Estimated by a model fitted to DFT

[ML-r2SCAN+rVV10] NaTmS2(10-14) with a Sn(100) overlayer (remark: this method failed a lab check: work of separation): W_sep = 0.6 J/m^2
[ML-r2SCAN+rVV10] Pb(001) on top of Ta2C(01−11) (anti-CdI2 structure) (remark: this method has passed no lab check, and failed one on pairs that react): W_sep = 1.7 J/m^2
[ML-r2SCAN+rVV10] SiO2(001) (P4_12_12) with a SrO2(001) overlayer: W_sep = 1.6 J/m^2
[ML-r2SCAN+rVV10] CrB4(101) with a TiIr3(100) overlayer: W_sep = 5.3 J/m^2